Formula, Space group, Case, Method, Remark, Valence band maximum below the vacuum level [eV]
orthorhombic beryllium titanium nitride (Be5TiN4), Pbcm, (010) facet, ML-r2SCAN meta-GGA, -, 3.23
orthorhombic RaAg2SiS4(001), I222, -, ML-r²SCAN+rVV10, -, 5.10
hexagonal strontium niobium titanium oxide (Sr3Nb6Ti4O26), P-62m, (0001) facet, ML-r2SCAN meta-GGA, -, 6.32
tetragonal rubidium barium titanium oxide (Rb2BaTi2O6), I4/mmm, (112) facet, ML-r²SCAN+rVV10, -, 4.23
tetragonal magnesium beryllium oxide (MgBeO2), I41/acd, (001) facet, ML-r2SCAN meta-GGA, -, 5.82
monoclinic thorium tantalum tungsten oxide (ThTa14WO40), C2, (201) facet, ML-r2SCAN meta-GGA, -, 6.90
rhombohedral Er2GeSe4(0001), R-3m, -, ML-r2SCAN meta-GGA, 4f levels left out, 6.33
orthorhombic Sr2Ta2O7 (strontium pyrotantalate), Cmcm, (111) facet, ML-r2SCAN meta-GGA, -, 5.72
orthorhombic tin indium oxide (SnIn2O5), Cmcm, (110) facet, ML-r2SCAN meta-GGA, -, 6.74
tetragonal BeMoO4 (beryllium molybdate), I-4, (100) facet, ML-r²SCAN+rVV10, -, 8.90
NaPb2InSe4, Cmmm, (201) surface, ML-r2SCAN meta-GGA, -, 4.81
tetragonal thallium protactinium oxide (TlPaO4), I41/a, (100) facet, ML-r2SCAN meta-GGA, -, 6.82
AlInAsP, Cmce, (110) surface, ML-r²SCAN+rVV10, -, 5.51
orthorhombic Ag2HgSnSe2S2(110), Pmn21, -, ML-r2SCAN meta-GGA, -, 5.60
HfSiTe4, Cmc21, (010) surface, ML-r²SCAN+rVV10, -, 4.76
tetragonal barium niobium oxide (Ba3Nb4O13), P4/mmm, (212) facet, ML-r2SCAN meta-GGA, -, 5.91
orthorhombic GeAlSe(110), Pnma, -, ML-r²SCAN+rVV10, -, 5.22
monoclinic Ac(SeO4)Cl(10-1), C2/m, -, ML-r2SCAN meta-GGA, -, 7.98
monoclinic FePt2SbO8(10-1), P2, -, ML-r²SCAN+rVV10, -, 6.75
hexagonal Sr4Cd2As2Te3(0001), P63/mmc, -, ML-r²SCAN+rVV10, -, 4.78
trigonal Ba3Sb3NbSi2O14(11-21), P321, -, ML-r2SCAN meta-GGA, -, 5.32
orthorhombic cesium tetrahydroaluminate(100), -, -, ML-r2SCAN meta-GGA, -, 6.24
Sr4Ti5Ge4O22, C2/m, (311) surface, ML-r2SCAN meta-GGA, -, 6.46
CsAgS4, P212121, (001) surface, ML-r²SCAN+rVV10, -, 4.12
trigonal Y2Se2S(0001), P-3c1, -, ML-r²SCAN+rVV10, -, 7.00
SrBe2O3, Immm, (123) surface, ML-r²SCAN+rVV10, -, 5.04
triclinic Cs4Sn3Po4GeSe8(001), P-1, -, ML-r²SCAN+rVV10, -, 4.49
SrTeMoO7, P-3m1, (0001) surface, ML-r2SCAN meta-GGA, -, 5.72
orthorhombic aluminum selenide (AlSe2), Pnnm, (101) facet, ML-r²SCAN+rVV10, -, 5.66
Ca4Nb2GaCu3Pb2O12, P21/c, (111) surface, ML-r2SCAN meta-GGA, -, 3.84
monoclinic CuSbAsO6(001), C2/c, -, ML-r2SCAN meta-GGA, -, 7.52
trigonal Lu2O3 (lutetium(III) oxide), P-3m1, (01-11) facet, ML-r²SCAN+rVV10, -, 5.87